Predictions of a model fitted to DFT (not simulated directly)

compound  functional  remark  low-frequency dielectric constant
glassy Se47Ge45Sb8  ML-DFT-r2SCAN  a learned potential made the glass  21.8